Estimates from a network trained on simulations for known or invented materials (not simulated directly).

[ML-r2SCAN shifted to the HSE06 gap] Li3Np2NbN6 (P-1): photon energy hν at the 10 per micron onset of direct absorption = 1.85 eV
[ML-r2SCAN shifted to the HSE06 gap] K2PbCaF6 (P-3m1): photon energy hν at the 10 per micron onset of direct absorption = 6.40 eV
[ML-r2SCAN+U shifted to the HSE06 gap] ZnVO(SeO3)2 (P21/c): photon energy hν at the 10 per micron onset of direct absorption = 5.53 eV
[ML-r2SCAN+U shifted to the HSE06 gap] HgCaNb2O8 (P-1): photon energy hν at the 10 per micron onset of direct absorption = 3.91 eV